Estimates, from a fitted model

# ML-estimated C12 [gigapascals]; ML-estimated heat of formation [eV/atom]; ML-estimated thermal conductivity [W m⁻¹ K⁻¹]; ML-estimated highest phonon frequency [cm⁻¹]; ML-estimated modulus of elasticity [GPa]
GaPSe4: 5.0 -0.41 2.03 440 35
Cd2SCl2: 29.4 -1.10 1.45 310 36
Ca5Ir2O9: 108 -2.43 3.29 680 120
P0.92Ge0.08: 18.1 -0.04 5.1 530 54
In2Be2GeO7: 123 -2.32 6.3 940 200
P2Se2S7: 6.4 -0.16 2.22 590 19
RbSmTe2: 15.2 -1.60 1.48 140 42
Ru0.3Ni0.7: 182 0.05 56 270 280
Ca0.931Mg1.6488Gd0.4122Al0.008: 20.4 -0.14 20.9 250 45
Pr2MnO4: 107 -3.24 2.69 570 150
C0.97N0.03: 94 0.03 187 1700 310
Ge0.666Ti0.074V0.21O2: 46.9 -2.10 3.95 1000 100
SrRh3: 103 -0.17 20.1 240 140
Ru0.75Os0.25S1.92: 70 -0.66 15.4 470 310
Zn0.49Co2.51O4: 168 -1.39 9.2 680 210
CS: 3.36 0.37 7.1 1500 6.7